Estimates, from a fitted model

# ML-estimated hardness [GPa]; ML-estimated linear thermal expansion coefficient [10⁻⁶/K]
K0.95Na0.05IO4 is 0.88 45.7
CuSmZnS3 is 2.90 12.8
Al2.9285Ni2.0495Fe0.0218Co0.0002 is 14.3 11.2
Mg0.3Sr0.7GeN2Er0.02O0.03 [Pna21] is 11.3 6.8
Ga0.97La0.03N is 15.8 4.2
DyCo2Sn is 6.0 12.0
Zn3Hf3S8 is 3.21 9.9
Co0.12Fe0.88Ge is 7.8 15.0